Estimates for ideal, clean interfaces

| Compound | Method | Remark | Result |
|---|---|---|---|
| Pm-3m TmTl(110) on P6422 TaSi2(10-10) | ML-predicted r²SCAN+rVV10 | - | work of interfacial separation 2.66 J/m^2 |
| Fm-3m SnTe(111) on F-43m GaAs(111)B | ML-predicted r²SCAN+rVV10 | - | work of interfacial separation 0.87 J/m^2 |
| K(110)/TiAl-terminated Ti3AlC(111) | ML-predicted r²SCAN+rVV10 | this method has passed no lab check, and failed one on pairs that react | work of separation (WoS) 0.95 J/m^2 |
| Cu2SnTe3(010) grown on Zr(0001) | ML-predicted r²SCAN+rVV10 | - | work of interfacial separation 2.36 J/m^2 |
| Pm-3m LuPd(110) on P4/mmm NbRu(101) | ML-predicted r²SCAN+rVV10 | - | work of interfacial separation 3.28 J/m^2 |
| WN(10-10) grown on SiGe(110) | ML-predicted r²SCAN+rVV10 | this method failed a lab check: work of separation | work of interfacial separation 1.25 J/m^2 |
| P4/mmm Sr2Nb5O9(001) on P-3m1 SrZn2As2(10-11) | ML-predicted r²SCAN+rVV10 | this method failed a lab check: work of separation | work of interfacial separation 1.14 J/m^2 |
| Pnma SrNbO3(010) on P4/nmm CaHI(001) | ML-predicted r²SCAN+rVV10 | this method failed a lab check: work of separation | work of interfacial separation 0.78 J/m^2 |
| Pt(111) grown on CaZn2P2(0001) | ML-predicted r²SCAN+rVV10 | this method failed a lab check: work of separation | work of interfacial separation 2.15 J/m^2 |
| SiGe(110) grown on GaP(110) | ML-predicted r²SCAN+rVV10 | - | work of interfacial separation 2.62 J/m^2 |
| Zn(0001)/LiYF4(101) | ML-predicted r²SCAN+rVV10 | this method failed a lab check: a work of adhesion's change between two substrates | work of separation (WoS) 0.3 J/m^2 |
| In(101) grown on Bi2Te3(0001) | ML-predicted r²SCAN+rVV10 | this method failed a lab check: work of separation | work of interfacial separation 0.42 J/m^2 |
| MgAg(110) grown on TaIr3(100) | ML-predicted r²SCAN+rVV10 | - | work of interfacial separation 3.6 J/m^2 |
| PrHg(110) grown on Mo2GaC(0001) | ML-predicted r²SCAN+rVV10 | - | work of interfacial separation 3.19 J/m^2 |
| Ti2GaN(0001) grown on Ti3O(0001) | ML-predicted r²SCAN+rVV10 | - | work of interfacial separation 4.78 J/m^2 |
| TmMg(110) grown on Nb2GaC(10-10) | ML-predicted r²SCAN+rVV10 | - | work of interfacial separation 2.36 J/m^2 |